Compound, Space group, Method, Remark, Result
a-Al0.53Si0.47O1.28N0.3, -, ML-r2SCAN with HSE06's shift, a learned potential made the glass; this method failed a lab check, estimated optical band gap Eg from the Tauc plot 5.61 eV
PrHf2F11 (praseodymium hafnium fluoride), R-3, ML-r2SCAN meta-GGA, -, hole effective mass 17.0 m_e
1L-PtTe2/Pd(111), -, ML-r2SCAN+rVV10, -, unrelaxed interfacial cleavage energy 1.93 J/m²
a-Si0.49Al0.43Y0.08O1.16N0.39, -, an ML model of a learned potential, -, volumetric mass density 2.97 g/cm3